Estimated by a model fitted to DFT

When the (Ga_Al + Crᵢ) complex in α-alumina is calculated with estimated DFT-HSE06 (remark: shallow levels aren't counted), the E(+/0) - E_VBM is 5.15 eV.
When the (Sn_Hf + Niᵢ) complex in monoclinic hafnium oxide is calculated with ML-DFT-HSE06 (remark: shallow levels aren't counted), the E(2+/+) - E_VBM is 2.23 eV.
We ran surrogate DFT-HSE06 on the (O_C + S_Si) complex in 4H-silicon carbide (remark: shallow levels aren't counted) and found that its E(2+/+) - E_VBM is 2.06 eV.
When W on Zr's site next to interstitial Fe in monoclinic ZrO2 (P21/c) is calculated with ML-predicted DFT-HSE06, the binding energy E_b (neutral defects, energy released on pairing) is 0.39 eV.